Rough figures, taken from calculations and perturbed at random.

[approximate r2SCAN+rVV10 with HSE06 band edges] The electron barrier from BiTaO4 into TcP3 for orthorhombic bismuth tantalate (110) covered by orthorhombic TcP3(100) is -1.44 eV.
For the electron barrier from RbHoS2 into AlSb for F-43m AlSb(110) on R-3m RbHoS2(10-14) (remark: 4f levels left out), the approximate r2SCAN+rVV10 with HSE06 band edges value is about -0.1 eV.
The entry for tetragonal calcium hydride iodide (001) covered by cubic bismuth orthosilicate (110) records the approximate r2SCAN+rVV10 with HSE06 band edges electron barrier from CaHI into Bi4Si3O12 as about -0.6 eV.
Here the electron barrier from PbSe into LaAlO3 for Pm-3m LaAlO3(110) on Fm-3m PbSe(110) is given by approximate r2SCAN+rVV10 with HSE06 band edges as about 2.44 eV.
Estimated electron barrier from SrBi2Ta2O9 into CaF2 for orthorhombic strontium bismuth tantalate (100) covered by cubic calcium fluoride (110) (approximate r2SCAN+rVV10 with HSE06 band edges): about 3.1 eV.
With exchange and correlation described by approximate r2SCAN+rVV10 with HSE06 band edges, the electron barrier from Al2O3 into WSe2 for monoclinic alumina(100) covered by hexagonal tungsten diselenide (0001) is about -2.56 eV.
The approximate r2SCAN+rVV10 with HSE06 band edges result for the electron barrier from CaCN2 into CuBSe2 of rhombohedral calcium cyanamide (01-12) covered by tetragonal CuBSe2(101) is about -1.34 eV.
The approximate r2SCAN+rVV10 with HSE06 band edges number for the electron barrier from InGaSb2 into CsCl of tetragonal InGaSb2(001) [zincblende (100)] covered by cubic cesium chloride (100) is about 1.85 eV.
The approximate r2SCAN+rVV10 with HSE06 band edges functional places the electron barrier from ZnAl2Te4 into AlSb for tetragonal zinc aluminum telluride (100) covered by cubic aluminum antimonide (100) at -0.4 eV.
If you need the electron barrier from PbS into CdSnP2 for I-42d CdSnP2(100) on Fm-3m PbS(100), approximate r2SCAN+rVV10 with HSE06 band edges gives about 0.64 eV.
The predicted electron barrier from TiO2 into SrTe for titanium dioxide (112) (I41/amd) covered by cubic strontium telluride (100), using approximate r2SCAN+rVV10 with HSE06 band edges, is about 1.5 eV.
The approximate r2SCAN+rVV10 with HSE06 band edges prediction for the electron barrier from BN into AlGaN2 of cubic boron nitride (110) covered by orthorhombic AlGaN2(100) [wurtzite (11-20)] is -0.9 eV.
Going by approximate r2SCAN+rVV10 with HSE06 band edges, the electron barrier from Si into Y2O3 for cubic silicon(110) covered by cubic yttrium oxide (110) should be 1.2 eV.
The approximate r2SCAN+rVV10 with HSE06 band edges value of the electron barrier from AgInTe2 into B4C for tetragonal silver indium telluride (110) covered by monoclinic boron carbide (010) is 1.88 eV.
The short answer is that the approximate r2SCAN+rVV10 with HSE06 band edges electron barrier from Mg3Sb2 into Ho2O2Se for trigonal magnesium antimonide (0001) covered by trigonal Ho2O2Se(0001) (remark: 4f levels left out) is 0.4 eV.
For R3m MoS2(0001) on F-43m GaSb(111)A, the electron barrier from GaSb into MoS2 at the approximate r2SCAN+rVV10 with HSE06 band edges level of theory is -0.04 eV.
For orthorhombic ruthenium diantimonide (101) covered by cubic cadmium oxide (100), the approximate r2SCAN+rVV10 with HSE06 band edges electron barrier from RuSb2 into CdO is about -0.78 eV.
Based on approximate r2SCAN+rVV10 with HSE06 band edges, the electron barrier from InN into CoCr2O4 for hexagonal indium nitride (11-20) covered by cubic cobalt chromite (100) is estimated at 3.1 eV.
